Estimated by a model fitted to DFT

We ran ML-r²SCAN+rVV10 on a MgAg (100) (Pm-3m)/Cd2GeAs4 (001) (Pnma) stack (remark: this method failed a lab check: work of separation) and found that its work of separation W_sep is 1.09 J m-2.
When the Si2N2O (010)/W (110) interface is calculated with ML-r²SCAN+rVV10 (remark: this method failed its lab check), the work of separation W_sep is 2.66 J m-2.